cubic Yb4Co7Si6 (Im-3m) by ML-DFT (r2SCAN) → plasmonic quality −ε1/ε2 at 633 nm 0.05
monoclinic Ho3CO2 (Cm) by ML-DFT (r2SCAN) → longitudinal sound speed 5.34 km/s